Surrogate-model predictions

With surrogate HSE06, we obtain for a pair made of a F interstitial and a vanadium interstitial in zinc-blende aluminium arsenide (F-43m, No. 216) an E_bind for neutral defects (> 0 is attractive) of 2.29 eV. Calculations on one W atom in place of a host Al atom with an interstitial N atom as its nearest neighbour in wurtzite AlN with ML-predicted HSE06 yield a neutral complex dissociation energy of 3.79 eV. With surrogate HSE06, we obtain for the C_Hf-F_i pair in monoclinic HfO2 a binding energy evaluated at the host's own trapped hole's level of 0.57 eV. With estimated HSE06, we obtain for a nearest-neighbor pair of Sc in place of one Si atom and an Al atom occupying a Si site in sinoite (Si2N2O) a binding energy (positive if they attract) (between neutral defects) of 0.49 eV. With ML-estimated HSE06, we obtain for a Cl atom occupying a N site beside Al on the B site in bulk hexagonal BN a pair binding energy (Al_B(0) + Cl_N(+1) → Al_B–Cl_N(+1)) of 1.92 eV. With ML-estimated HSE06, we obtain for a Fe atom occupying a Zn site paired with a Co atom at an interstitial site in wurtzite ZnO a binding energy with pair and constituents neutral of 0.22 eV. Calculations on the C_O-Mg_La complex in hexagonal La2O3 with estimated HSE06 yield a binding energy (Fermi level at mid-gap) of 2.01 eV. Calculations on Mn at an interstitial site as a nearest neighbour of the S_N substitutional defect in β-Si3N4 with ML-predicted HSE06 yield a binding energy of the pair in charge state +1 of 0.33 eV. With surrogate HSE06, we obtain for the Te_As-Cl_i complex in zinc-blende GaAs a binding energy (positive if they attract) (between neutral defects) of 1.14 eV. Calculations on substitutional Cl on the Si sublattice paired with interstitial H in 4H-SiC with ML-estimated HSE06 yield a pair binding energy for a Fermi level at the valence band's top of -0.59 eV. Calculations on La in place of one Ti atom next to a K_i interstitial in rutile TiO2 with ML-predicted HSE06 yield a binding energy (positive if they attract) (Fermi level at the host's own trapped hole's level) of 0.06 eV. Calculations on a single Si interstitial immediately neighbouring Ag at a site normally held by Si in silicon with estimated HSE06 yield a binding energy of the +1 complex of 3.14 eV. With surrogate HSE06, we obtain for a nearest-neighbor pair of interstitial O and a Ga atom occupying an O site in hafnon, HfSiO4 a binding energy (Fermi level at the conduction band's bottom) of -1.76 eV. With surrogate HSE06, we obtain for the 1NN complex of a single Al atom replacing Si with Y on the Zr sublattice in zircon-type ZrSiO4 a binding energy (positive if they attract) (Al_Si(0) + Y_Zr(0) → Al_Si–Y_Zr(0)) of 0.37 eV. With ML-estimated HSE06, we obtain for a nearest-neighbor pair of a Nb_Y substitution and Hf replacing an Y atom in cubic Y2O3 (Ia-3) a binding energy (positive if they attract) (Hf_Y(+1) + Nb_Y(+2) → Hf_Y–Nb_Y(+3)) of -0.29 eV. With ML-estimated HSE06, we obtain for the Be_Sr-Ge_Ti complex in tetragonal SrTiO3 (I4/mcm) a binding energy with pair and constituents neutral of -0.04 eV. Calculations on the Ga_Zr-P_Zr complex in monoclinic ZrO2 with surrogate HSE06 yield a pair binding energy at total charge +3 of 0.49 eV. With estimated HSE06, we obtain for Ta at a site normally held by Ga next to Mg occupying one Ga site in wurtzite GaN (P63mc) a binding energy with pair and constituents neutral of 3.47 eV. With ML-predicted HSE06, we obtain for the N_O substitutional defect next to Mn on the Ga sublattice in β-Ga2O3 a stabilization energy of the pair in Mn_Ga(-1) + N_O(-1) → Mn_Ga–N_O(-2) of -0.79 eV. Calculations on one P atom in place of a host O atom next to one Na atom in place of a host Zn atom in crystalline InGaZnO4, with Ga and Zn ordered in rows with ML-predicted HSE06 yield a complex binding energy, Na_Zn(-1) + P_O(-1) → Na_Zn–P_O(-2) of -0.64 eV. With ML-HSE06, we obtain for one Be atom in place of a host Al atom paired with the Al monovacancy at nearest-neighbour distance in alpha-Al2O3 (R-3c) a binding energy evaluated at the conduction band's bottom of -1.15 eV. Calculations on interstitial Cr next to interstitial Li in bixbyite In2O3 with ML-predicted HSE06 yield a binding energy (positive if they attract) (Cr_i(+2) + Li_i(+1) → Cr_i–Li_i(+3)) of -0.47 eV. Calculations on Mg on the C sublattice with one Ga atom in place of a host C atom as its nearest neighbour in C (Fd-3m) with ML-estimated HSE06 yield a pair binding energy at total charge 0 of 4.27 eV. With ML-HSE06, we obtain for a nearest-neighbor pair of Zn in place of one Si atom and Mg on the Si site in α-quartz SiO2 (P3221) a binding energy (positive if they attract) (Mg_Si(-1) + Zn_Si(-2) → Mg_Si–Zn_Si(-3)) of -0.87 eV. With ML-predicted HSE06, we obtain for As on the Zn site next to a Be_Zn substitution in zinc-blende ZnSe (F-43m) a binding energy of the 0 complex of 0.17 eV. Calculations on the W_i-W_i pair in 2H-WSe2 with ML-estimated HSE06 yield a complex binding energy for total charge 0 of 1.85 eV. With surrogate HSE06, we obtain for substitutional In on the Sc site and one Y atom in place of a host Sc atom side by side in cubic Sc2O3 (Ia-3) an equilibrium binding energy at the conduction band's bottom of 0.13 eV. With estimated HSE06, we obtain for the As-on-B substitution adjacent to Zn on the B sublattice in zinc-blende BAs a binding energy when E_F lies at the valence band's top of 0.67 eV. With ML-HSE06, we obtain for a phosphorus atom occupying a zinc site paired with titanium at a zinc site in zinc-blende ZnS a binding energy associated with P_Zn(0) + Ti_Zn(0) → P_Zn–Ti_Zn(0) of 0.7 eV. Calculations on the 1NN complex of the F-on-O substitution with the P_O substitutional defect in HfZrO4 (Pc) (an ordered alloy) with ML-predicted HSE06 yield a neutral binding energy of 3.21 eV. With ML-HSE06, we obtain for the Se_O-H_i complex in rutile SnO2 (P42/mnm) a binding energy for Se_O(+4) + H_i(+1) → Se_O–H_i(+5) of -1.01 eV. Calculations on the C_F-Ca_i pair in alpha-CaF2 with surrogate HSE06 yield a fixed-charge binding energy for C_F(+5) + Ca_i(+2) → C_F–Ca_i(+7) of -2.4 eV.